Estimates for ideal, clean interfaces

crystal & functional & remark & W$_{sep}$ [J/m²] \\
\hline
tetragonal CaHI(001) grown on cubic SrTiO$_3$(110) & ML-predicted r²SCAN+rVV10 & - & 0.3 \\
Cmcm ZrSi(010) on P21/c XeF3(11-1) & ML-predicted r²SCAN+rVV10 & this method failed a lab check: work of separation & 4.4 \\
Ce(111) on Ta-ended Ta2N(0001) (ε-Fe2N structure) & ML-predicted r²SCAN+rVV10 & this method has passed no lab check, and failed one on pairs that react & 3.5 \\
R-3m Pt3Te4(0001) on Immm K2PtS2(011) & ML-predicted r²SCAN+rVV10 & this method failed a lab check: work of separation & 0.4 \\
rhombohedral ZnSnO$_3$(11$\bar{2}$0) grown on fluorite CaF$_2$(110) & ML-predicted r²SCAN+rVV10 & - & 1.1 \\
cubic BaTe(100) grown on tetragonal Zr$_3$GeO$_8$(001) & ML-predicted r²SCAN+rVV10 & - & 0.8 \\
hexagonal WC(10$\bar{1}$1) grown on orthorhombic Ir$_3$Si$_4$(100) & ML-predicted r²SCAN+rVV10 & - & 4 \\
Pmc21 InGaN2(010) [wurtzite (10-10)] on P4/nmm WO3(001) & ML-predicted r²SCAN+rVV10 & - & 0.9 \\
tetragonal Pr$_2$O$_2$Te(101) grown on α-BaCu$_2$S$_2$(101) & ML-predicted r²SCAN+rVV10 & - & 0.9 \\
hexagonal Nb$_3$S$_4$(10$\bar{1}$0) grown on bcc V(100) & ML-predicted r²SCAN+rVV10 & - & 2.8 \\
P63/mmc TiSe(10-10) on I4/mmm Ca4Sb2O(001) & ML-predicted r²SCAN+rVV10 & this method failed a lab check: work of separation & 0.5 \\
P63/mmc Mg(10-10) on I4/mmm NbPd3(101) & ML-predicted r²SCAN+rVV10 & - & 3 \\